Estimates for ideal, clean interfaces

Sb(0001) on Ti-ended Ti2SC(0001) (211 MAX structure) / ML-r²SCAN+rVV10 (remark: this method has passed no lab check, and failed one on pairs that react) / interfacial work of separation: 2.32 J m⁻²
cubic BeS(110) with a rhombohedral Ba2BiSbO6(10-14) overlayer / ML-r²SCAN+rVV10 / interfacial work of separation: 1.71 J m⁻²
cubic Pd16S7(110) with a cubic AuZn(100) overlayer / ML-r²SCAN+rVV10 / interfacial work of separation: 3.12 J m⁻²
tetragonal SmSF(001) with a cubic Ge(110) overlayer / ML-r²SCAN+rVV10 / interfacial work of separation: 0.76 J m⁻²
cubic TbNiSb(110) with a tetragonal ZrO2(100) overlayer / ML-r²SCAN+rVV10 / interfacial work of separation: 1.61 J m⁻²
cubic Mo(110) with an orthorhombic Ti2Se(110) overlayer / ML-r²SCAN+rVV10 / interfacial work of separation: 3.65 J m⁻²
trigonal HfS2(0001) with a cubic NdSb(100) overlayer / ML-r²SCAN+rVV10 (remark: this method failed a lab check: work of separation) / interfacial work of separation: 0.57 J m⁻²
cubic Lu2Ti2O7(100) with a tetragonal Mn2Au(001) overlayer / ML-r²SCAN+rVV10 (remark: this method failed a lab check: work of separation) / interfacial work of separation: 1.41 J m⁻²
P42/mmc PtS(112) on P63/mmc MnTe(10-12) / ML-r²SCAN+rVV10 / interfacial work of separation: 1.25 J m⁻²
orthorhombic Bi2Al4O9(010) with a tetragonal NbGa3(001) overlayer / ML-r²SCAN+rVV10 (remark: this method failed a lab check: work of separation) / interfacial work of separation: 0.53 J m⁻²
cubic Mo(111) with a cubic Co2MnAl(110) overlayer / ML-r²SCAN+rVV10 / interfacial work of separation: 4.34 J m⁻²
Pm-3m Pd3Sn(100) on I4/mmm K2UO4(001) / ML-r²SCAN+rVV10 (remark: this method failed a lab check: work of separation) / interfacial work of separation: 0.63 J m⁻²